{"compound": "Ca2 Ga3 In1 Zr4", "space_group": "P-4m2", "method": "ML-r2SCAN meta-GGA", "luminous transmittance of a 10 nm thick film [%]": 25.4}
{"compound": "Ni1 Zn3", "space_group": "P6_3/mmc", "method": "ML-r2SCAN meta-GGA", "luminous transmittance of a 10 nm thick film [%]": 37.0}
{"compound": "Au4 Cu1 Si2 Sr5", "space_group": "Pm", "method": "ML-r2SCAN meta-GGA", "luminous transmittance of a 10 nm thick film [%]": 38.4}
{"compound": "Ge2 Ni1 Sc1 Y1", "space_group": "C2/m", "method": "ML-r2SCAN meta-GGA", "luminous transmittance of a 10 nm thick film [%]": 28.0}
{"compound": "Co1 F1 Ta2", "space_group": "R-3m", "method": "ML-r2SCAN meta-GGA", "luminous transmittance of a 10 nm thick film [%]": 23.2}
{"compound": "Al3 Ge2 Rh1 Sr3", "space_group": "P-62m", "method": "ML-r2SCAN meta-GGA", "luminous transmittance of a 10 nm thick film [%]": 26.7}
{"compound": "Ba1 Ge2 Sn2", "space_group": "Pm", "method": "ML-r2SCAN meta-GGA", "luminous transmittance of a 10 nm thick film [%]": 17.8}
{"compound": "Ge2 Mg2 Y5", "space_group": "P-6", "method": "ML-r2SCAN meta-GGA", "luminous transmittance of a 10 nm thick film [%]": 31.3}